Surrogate-model predictions

We ran ML-r2SCAN+rVV10 on fcc Cu(100) grown on antifluorite K₂Te(111) (remark: this method failed a lab check: work of separation) and found that its separation work is 0.59 J m-2.
We ran ML-r2SCAN+rVV10 on R-3m Bi(01-15) on I4/mmm Ca4P2O(101) (remark: this method failed a lab check: work of separation) and found that its separation work is 1.01 J m-2.
We ran ML-r2SCAN+rVV10 on fcc Cu(111) grown on tetragonal Cs₂HgO₂(001) (remark: this method failed a lab check: work of separation) and found that its separation work is 0.41 J m-2.
When TiAl3-type NbGa₃(001) grown on trigonal Sm₂O₂Se(011̄1) is calculated with ML-r2SCAN+rVV10 (remark: this method failed a lab check: work of separation), the separation work is 1.34 J m-2.
When orthorhombic Cu₃Sn(100) grown on hexagonal PbI₂(0001) [4H polytype] is calculated with ML-r2SCAN+rVV10 (remark: this method failed a lab check: work of separation), the separation work is 0.25 J m-2.
When Pm-3m Ti3InN(111) on Fm-3m GeTe(100) is calculated with ML-r2SCAN+rVV10 (remark: this method failed a lab check: work of separation), the separation work is 2.26 J m-2.
We ran ML-r2SCAN+rVV10 on Pm-3m TbHg(110) on R-3c NaNO3(10-11) (remark: this method failed a lab check: work of separation) and found that its separation work is 1.37 J m-2.
We ran ML-r2SCAN+rVV10 on I4/mcm CoSn2(110) on P63mc BeO(0001)A (remark: this method failed a lab check: work of separation) and found that its separation work is 0.87 J m-2.